Rough figures, taken from calculations and perturbed at random

monoclinic HfO2, F atom at an interstitial site beside Sr in place of one Hf atom; approximate HSE06 (remark: Sr_Hf–F_i(0) can rearrange into a lower defect; the host may rearrange around Sr_Hf–F_i(0); Sr_Hf–F_i can rearrange into a lower defect; the host may rearrange around Sr_Hf(0); the host may rearrange around F_i(0); F_i can rearrange into a lower defect); binding energy, neutral complex from neutral partners 1.88 eV